Estimated by a model fitted to DFT

Q: What does surrogate r²SCAN+rVV10 give for cubic HfB12(100)/rhombohedral Ga2O3(01-12) (remark: this method failed a lab check: work of separation)?
A: The work of separation is 3.1 J/m².

Q: What does surrogate r²SCAN+rVV10 give for La(001) in contact with VB(101) (CrB structure) (remark: this method has passed no lab check, and failed one on pairs that react)?
A: The work of separation is 2.8 J/m².

Q: What does surrogate r²SCAN+rVV10 give for Pm-3m NiAl(110) on P63/mmc Cd(10-11)?
A: The work of separation is 2.08 J/m².

Q: What does surrogate r²SCAN+rVV10 give for tetragonal YB4(001)/L12 Ni3Si(110)?
A: The work of separation is 4.31 J/m².

Q: What does surrogate r²SCAN+rVV10 give for cubic ZrN(100)/tetragonal Mn2Au(001)?
A: The work of separation is 3.46 J/m².

Q: What does surrogate r²SCAN+rVV10 give for I4/mmm In(001) on Pmc21 ScAlN2(010) [wurtzite (10-10)] (remark: this method failed a lab check: work of separation)?
A: The work of separation is 1.4 J/m².

Task: estimate the surrogate r²SCAN+rVV10 result for body-centered tetragonal In(101)/hexagonal BaAg5(0001).
Answer: work of separation 1.64 J/m²

Task: estimate the surrogate r²SCAN+rVV10 result for tetragonal TiH2(101)/hexagonal LiO(10-12) (remark: this method failed a lab check: work of separation).
Answer: work of separation 3.46 J/m²

Task: estimate the surrogate r²SCAN+rVV10 result for orthorhombic LaYO3(100)/rhombohedral RhF3(10-14).
Answer: work of separation 2.81 J/m²

Q: What does surrogate r²SCAN+rVV10 give for Fm-3m LuS(100) on Pm-3m MgPd(100)?
A: The work of separation is 2.25 J/m².

Q: What does surrogate r²SCAN+rVV10 give for δ-Ni2Si(001)/B2 YAg(110)?
A: The work of separation is 3.91 J/m².

Q: What does surrogate r²SCAN+rVV10 give for cubic CdTe(111)B/trigonal TiS2(0001)?
A: The work of separation is 0.4 J/m².

Q: What does surrogate r²SCAN+rVV10 give for cubic TaIr3(100)/PbFCl-type BaHCl(101) (remark: this method failed a lab check: work of separation)?
A: The work of separation is 1.45 J/m².

Task: estimate the surrogate r²SCAN+rVV10 result for P63mc AlN(0001)A on I41/a CaMoO4(001).
Answer: work of separation 1.15 J/m²

Q: What does surrogate r²SCAN+rVV10 give for cubic LaH2(110)/tetragonal NbAs(103)?
A: The work of separation is 1.56 J/m².

Q: What does surrogate r²SCAN+rVV10 give for tetragonal FePt(101)/bcc Ta(111)?
A: The work of separation is 4.42 J/m².

Task: estimate the surrogate r²SCAN+rVV10 result for Y(0001) in contact with MgWO4(010) (wolframite structure) (remark: this method failed a lab check: a work of adhesion's change between two substrates).
Answer: work of separation 2.32 J/m²

Q: What does surrogate r²SCAN+rVV10 give for L12 ScRh3(110)/hexagonal AlN(11-20) (remark: this method failed a lab check: work of separation)?
A: The work of separation is 2.31 J/m².

Q: What does surrogate r²SCAN+rVV10 give for Ce(001) on SrMoO4(112) (scheelite structure) (remark: this method failed a lab check: a work of adhesion's change between two substrates)?
A: The work of separation is 2.07 J/m².

Q: What does surrogate r²SCAN+rVV10 give for P4/mbm Nb3Si2(111) on Fm-3m ThN(100)?
A: The work of separation is 2.22 J/m².

Task: estimate the surrogate r²SCAN+rVV10 result for oP10-CrB4(101)/sulvanite-type Cu3VSe4(100) (remark: this method failed a lab check: work of separation).
Answer: work of separation 1.34 J/m²

Task: estimate the surrogate r²SCAN+rVV10 result for fcc Pt(100)/tetragonal AgAlS2(101) (remark: this method failed a lab check: work of separation).
Answer: work of separation 2.12 J/m²

Q: What does surrogate r²SCAN+rVV10 give for I4/mcm Fe2B(001) on Pm-3m LaZn(100)?
A: The work of separation is 3.59 J/m².

Q: What does surrogate r²SCAN+rVV10 give for rhombohedral GaF3(10-14)/orthorhombic Na2PtO2(001)?
A: The work of separation is 0.96 J/m².